Surrogate-model predictions

## cubic Mg$_2$Sn(110) on top of cubic InP(110)
ML-estimated r2SCAN+rVV10 results
work of separation: 0.89 J/m²

## trigonal CaMg$_2$Sb$_2$(0001) on top of trigonal BaMg$_2$Bi$_2$(0001)
ML-estimated r2SCAN+rVV10 results
work of separation: 1.26 J/m²

## rhombohedral LiPb(11$\bar{2}$0) on top of cubic Ti$_2$C(110)
ML-estimated r2SCAN+rVV10 results
work of separation: 2.61 J/m²

## cubic ScRh$_3$(110) on top of cubic Mo$_3$Al$_2$C(110)
ML-estimated r2SCAN+rVV10 results
work of separation: 4.99 J/m²

## cubic HoS(100) on top of trigonal Co$_2$AlSi$_2$(01$\bar{1}$1)
ML-estimated r2SCAN+rVV10 results
work of separation: 1.78 J/m²

## hexagonal WC(10$\bar{1}$1) on top of tetragonal TaO$_2$(100)
ML-estimated r2SCAN+rVV10 results
work of separation: 3.05 J/m²

## trigonal NiTe$_2$(0001) on top of cubic Ag(110)
ML-estimated r2SCAN+rVV10 results
work of separation: 1.2 J/m²

## orthorhombic CrB(010) on top of cubic PrMg(110)
ML-estimated r2SCAN+rVV10 results
work of separation: 3.22 J/m²